compound, functional, remark, result
amorphous Hf74Ir26 oxynitride with 32% N, ML-r2SCAN with HSE06's shift, a learned potential made the glass; this method failed a lab check, estimated Eg (Tauc) 3.25 eV
film of α-Ga (001) on palmierite-type Ba3P2O8 (01-15), ML-r2SCAN+rVV10 with HSE06 band edges, this method failed a lab check, electron Schottky barrier 2.76 eV